| compound | symmetry | system | method | remark | result |
|---|---|---|---|---|---|
| TaSn2 contact to CdZnTe2(001) | - | - | ML-r2SCAN with HSE06 band edges | this method failed a lab check | barrier height ΦBn 0.79 eV |
| InAs/Ga0.9375In0.0625Sb, pseudomorphic on GaAs(110) | - | - | ML-HSE06+SOC | this method failed a lab check | valence band step from In0.0625Ga0.9375Sb to InAs -0.76 eV |
| Sr3SnO | #221 | Va_O migration, path: the easiest | ML-r2SCAN+rVV10 on a learned potential's paths | - | migration energy barrier 3.77 eV |
| Pb(001) on B-ended W2B(001) (CuAl2 structure) | - | - | ML-r2SCAN+rVV10 | this method failed a lab check | W_sep 1.41 J/m² |
| amorphous Ge44As18P11Te27 | - | - | ML-r2SCAN+rVV10 | a learned potential made the glass | ΔEf 0.11 eV atom⁻¹ |
| Li2CuVO4 | I-42m | (112) surface, from the bulk band edges | ML-r2SCAN+U | - | ionization potential (IP) 4.74 eV |
| Zn2Hf7O16 | #148 | Va_O migration, ion charge: -2, path: the easiest | ML-r2SCAN on a learned potential's paths | - | migration energy barrier 0.80 eV |
| (001)-oriented In5GeSe2 surface | #139 | - | ML-DFT-r2SCAN | - | E_ads(H) from r2SCAN 0.49 eV |
| Ba24TiSi7O40 | I-4m2 | - | ML-DFT-HSE06 | - | high-frequency dielectric constant 3.31 |
| silicon niobium oxynitride glass (Nb/(Si+Nb) = 0.41, N/(N+O) = 0.29) | - | - | ML-r2SCAN+rVV10 | a learned potential made the glass | density 3.59 g/cm³ |
| (210)-oriented SrCuSi surface | #198 | - | ML-RPBE | - | N adsorption energy (RPBE) -0.54 eV |
| Te0.91Ge0.09 glass | - | - | ML-r2SCAN+rVV10 | a learned potential made the glass | ΔEf 0.11 eV atom⁻¹ |
| amorphous Si64Cr36 oxynitride with 37% N | - | - | ML-r2SCAN+rVV10 | a learned potential made the glass | elastic modulus 124 GPa |
| Ba8Al3Ni5Ag2Au3 | #65 | - | ML-DFT-r2SCAN | - | intraband plasma frequency 2.21 eV |
| (110)-oriented CaTi2V4 surface | #139 | - | ML-DFT-r2SCAN | - | E_vac − EF 3.48 eV |
| GaP0.0625As0.9375/Al0.6875Ga0.3125As0.625Sb0.375, pseudomorphic on InP(001) | - | - | ML-HSE06+SOC | this method failed a lab check | valence band step from Al0.6875Ga0.3125As0.625Sb0.375 to GaAs0.9375P0.0625 0.14 eV |
| BiNi7 | #166 | Ni_Bi–Bi_Ni double antisite, charge: 0 | ML-DFT-r2SCAN | - | site-exchange energy for two neighboring atoms 1.15 eV |
| (105)-oriented MgPd5Zn2 surface | #139 | - | ML-DFT-r2SCAN | - | E_surf 1.48 J/m² |
| Gd12Ga4O23 | #6 | - | ML-DFT-r2SCAN | - | shear modulus G 59 GPa |
| K9Na3O4F4 | #62 | - | ML-DFT-HSE06 | - | high-frequency dielectric constant 2.34 |
| film of BaTiO3(100) [P4mm] on LaAlO3(110) [Pm-3m] | - | - | ML-r2SCAN+rVV10 with HSE06 band edges | - | valence band step from LaAlO3 to BaTiO3 0.47 eV |
| TcGe | P213 | (100) surface | ML-DFT-r2SCAN | - | E_vac − EF 4.46 eV |
| Ge0.96875Si0.03125/Ge0.46875Si0.53125, pseudomorphic on GaAs(110) | - | - | ML-HSE06+SOC | this method failed a lab check | valence band step from Si0.53125Ge0.46875 to Si0.03125Ge0.96875 0.32 eV |
| Zn(0001)/1L WSSe (Se side down) contact | - | - | ML-r2SCAN+rVV10 | - | unrelaxed interfacial cleavage energy 0.43 J/m² |
| Pnma YF3(101) on P-3m1 CaMg2N2(0001) | - | - | ML-r2SCAN+rVV10 with HSE06 band edges | - | valence band step from CaMg2N2 to YF3 -6.72 eV |
| HfO2 covered by Zr3Mo, with 4.5 interfacial O atoms per nm² | - | - | ML-DFT-r2SCAN | a learned potential made the glass; this method failed a lab check | effective work function (EWF) 3.56 eV |
| Rb2ZnSi | #63 | - | ML-DFT-r2SCAN | - | E_f -0.07 eV atom⁻¹ |
| Ca4Al2Ga9Au | Pca21 | - | ML-DFT-r2SCAN | - | intraband plasma frequency 3.48 eV |
| (110)-oriented MgIn2 surface | #65 | - | ML-RPBE | - | H adsorption energy (RPBE) 0.27 eV |
| spinel-type ZnAl2O4(001)/TiN(001) interface | - | - | ML-r2SCAN+rVV10 | this method failed a lab check | W_sep 1.64 J/m² |
| MoAu | P21/m | (102) surface | ML-DFT-r2SCAN | - | E_vac − EF 4.72 eV |
| bilayer Cd3Cu2O4I2 | - | - | ML-r2SCAN+rVV10 | this method failed a lab check | work of separation W_sep 0.295 J/m² |